Estimates, from a fitted model

Columns: ML-estimated elastic constant C44 [GPa]; ML-estimated thermal conductivity κ [W/m·K]; ML-estimated volume per atom [Å^3]; ML-estimated formation enthalpy [eV atom⁻¹]
La2Lu3N5, 104 4.6 15.37 -1.8
Ca3MgNb2O9, 84 2.3 11.96 -3.2
O5SiW, 45.8 5.1 12.92 -2.5